Machine-learning estimates, not calculations

ML-estimated r²SCAN+rVV10 predicts that the ZrN(110)–Ca(001) interface (remark: this method has passed no lab check, and failed one on pairs that react) has a W_sep of 2.36 J m-2.
ML-estimated r²SCAN+rVV10 predicts that FeSn(10-10) (P6/mmm) on FeAs2(001) (Pnnm) (remark: this method failed a lab check: work of separation) has a W_sep of 1.91 J m-2.
ML-estimated r²SCAN+rVV10 predicts that Pnma Ru2Si(010) on Cmcm CaTi2O4(001) has a W_sep of 2.26 J m-2.
ML-estimated r²SCAN+rVV10 gives P-6m2 MoC(10-10) on R-3m CuInO2(01-12) (remark: this method failed a lab check: work of separation) a W_sep of 1.89 J m-2.
ML-estimated r²SCAN+rVV10 predicts that ThRh3(111) (Pm-3m) on VTc(110) (Pm-3m) has a W_sep of 4.49 J m-2.
ML-estimated r²SCAN+rVV10 predicts that KCl(100) (Fm-3m) on Ga4GeO8(20-1) (C2/m) has a W_sep of 0.26 J m-2.
ML-estimated r²SCAN+rVV10 predicts that Hf(0001) (P6_3/mmc) on PdTe(0001) (P6_3/mmc) has a W_sep of 3.36 J m-2.
ML-estimated r²SCAN+rVV10 gives Pd7Se2(001) (P2_1/c) on InGaAs2(112) (P-4m2) [zincblende (110)] (remark: this method failed a lab check: work of separation) a W_sep of 2.01 J m-2.
ML-estimated r²SCAN+rVV10 predicts that I4/mcm Pt3Ge(101) on P-6m2 WN(10-10) has a W_sep of 1.48 J m-2.
ML-estimated r²SCAN+rVV10 predicts that Ta6S(100) (C2/c) on Y2Ti2O7(110) (Fd-3m) (remark: this method failed a lab check: work of separation) has a W_sep of 1.5 J m-2.
ML-estimated r²SCAN+rVV10 gives P63/mmc VP(10-10) on P-4m2 InGaP2(100) [zincblende (110)] (remark: this method failed a lab check: work of separation) a W_sep of 1.11 J m-2.
ML-estimated r²SCAN+rVV10 predicts that GaSb(100) (F-43m) on Rb2CaH4(001) (I4/mmm) has a W_sep of 0.52 J m-2.
ML-estimated r²SCAN+rVV10 gives P4/nmm SnO(001) on Fm-3m NaH(100) a W_sep of 0.17 J m-2.
ML-estimated r²SCAN+rVV10 gives Ibam Ti6Ge5(010) on Pm-3m ScPt3(100) a W_sep of 3.98 J m-2.
ML-estimated r²SCAN+rVV10 gives Ti9Se2(100) (Pbam) on BN(110) (F-43m) (remark: this method failed a lab check: work of separation) a W_sep of 2.65 J m-2.
ML-estimated r²SCAN+rVV10 predicts that ZrTe(10-11) (P-6m2) on YbIn(111) (Pm-3m) has a W_sep of 1.99 J m-2.
ML-estimated r²SCAN+rVV10 predicts that Sc5Si3(0001) (P6_3/mcm) on TlInS2(0001) (P6_3/mmc) (remark: this method failed a lab check: work of separation) has a W_sep of 1.59 J m-2.
ML-estimated r²SCAN+rVV10 predicts that Cu6Sn5(001) (C2/c) on ZrIr3(100) (Pm-3m) has a W_sep of 3.96 J m-2.
ML-estimated r²SCAN+rVV10 predicts that Ti2GaN(0001) (P6_3/mmc) on CuSe2(101) (Pnnm) has a W_sep of 4.38 J m-2.
ML-estimated r²SCAN+rVV10 predicts that P63/mmc Co(0001) on I4/mcm Cr5B3(112) has a W_sep of 4.86 J m-2.
ML-estimated r²SCAN+rVV10 gives BaNb2O6(010) (C222_1) on ZrCoBi(110) (F-43m) a W_sep of 1.37 J m-2.
ML-estimated r²SCAN+rVV10 gives SrAgP(10-14) (P6_3/mmc) on NaAlF4(010) (Cmcm) a W_sep of 0.39 J m-2.
ML-estimated r²SCAN+rVV10 gives LaSb(100) (Fm-3m) on BaMoO3(100) (Pm-3m) a W_sep of 1.37 J m-2.
ML-estimated r²SCAN+rVV10 gives Ta2Se3(10-1) (P2_1/m) on KO(010) (Cmce) (remark: this method failed a lab check: work of separation) a W_sep of 0.39 J m-2.